The following values are all machine-learning estimates of the named functional's results, rather than calculations or measurements. Some random noise has been added.

Within the estimated HSE06 approximation, the pairing energy (isolated defects minus complex) for neutral defects for the (Al_i + Pt_i) complex in diamond-cubic germanium takes the value about 1.1 eV.
The estimated r2SCAN+rVV10 result for the relaxed work of separation of the interface between cobalt(0001) and Ti-terminated pentatitanium trisilicide (0001) containing sulfur at an areal density of 4.2 nm^-2 (remark: this method has passed no lab check, and failed one on pairs that react) is about 2.3 J m⁻².
The binding energy (positive if they attract) (between neutral defects) for the Ag_i-Nb_i associate in zinc-blende gallium(III) arsenide, according to estimated HSE06, is 0.6 eV.
With estimated r2SCAN, the bulk-to-interface transfer energy (dopant energy at the best interface site minus that in the semiconductor) for a substitutional bismuth atom at the buried interface of ScGa-covered SiGe(110) (remark: an idealized interface) is -1.8 eV.
We consider the gold-bromine pair (Au(i)–Br(S)) in molybdenite (MoS2) (P63/mmc), for which the estimated HSE06 pair binding energy (neutral defects, energy cost of separating the pair) is 0.8 eV.
The entry for H_O-Znᵢ in wurtzite beryllium monoxide (P6₃mc, No. 186) records the estimated HSE06 pair binding energy for neutral defects (isolated defects minus complex) as about 3.63 eV.
The estimated r2SCAN prediction for the work of separation after relaxation of a film of iridium(111) on gallium nitride (101̄0) with manganese at a dose of 9.1e14 cm^-2 at the interface (remark: not checked against measurements) is about 2.67 J m⁻².
In the estimated r2SCAN+rVV10 description of palladium(111) in contact with iridium oxide (101) across an interface containing 0.27 ML of nitrogen (remark: this method has passed no lab check, and failed one on pairs that react), the work of separation (relaxed, with the impurity staying on whichever surface gives the lower energy) is 1.85 J m⁻².
If estimated HSE06 is used for the complex formed when interstitial oxygen joins the vacancy-centred SeV cluster in diamond cubic Si, the resulting interstitial binding energy (relative to the existing neutral cluster and a distant neutral interstitial, positive if bound) is 2.9 eV.
Turning to an extra niobium atom between lattice sites added to the vacancy-centred Se3V cluster in diamond-cubic Ge (Fd-3m), the estimated HSE06 sequential binding energy (energy with which the preformed neutral cluster holds one further neutral interstitial) amounts to 2.0 eV.
If estimated HSE06 is used for a pair made of a ruthenium interstitial and a vanadium interstitial in α-germanium, the resulting association energy (neutral defects, energy released on pairing) is 1.6 eV.
We consider substitutional gallium at the interface that SiGe(100) forms with zirconium digermanide (remark: an idealized interface), for which the estimated r2SCAN segregation energy (final minus initial energy as the dopant leaves the semiconductor interior for the best interface site) is -0.55 eV.
For niobium(110) on niobium pentoxide (111) with 0.85 ML of boron trapped beneath the film (remark: this method failed a lab check: a work of adhesion's change between two substrates), the estimated r2SCAN+rVV10 relaxed separation work (lower of the values for leaving the impurity on the film or on the substrate) is about 1.3 J m⁻².
Applied to interstitial sodium attached to a complex of one vacancy and three N on adjoining lattice sites in diamond-cubic Ge (Fd-3m), estimated HSE06 gives the neutral-interstitial binding energy as 3.5 eV.
This section concerns an overlayer of silver(001) on molybdenum dioxide (100) with 0.70 ML of silicon at the buried interface (remark: not checked against measurements), whose relaxed separation energy per unit area in estimated r2SCAN is 1.0 J m⁻².
Turning to nitrogen on a host lattice site at the junction of TiPt₃ and silicon(100) (remark: an idealized interface), the estimated r2SCAN segregation energy (dopant energy at the best interface site minus that inside the semiconductor) amounts to about -1.9 eV.
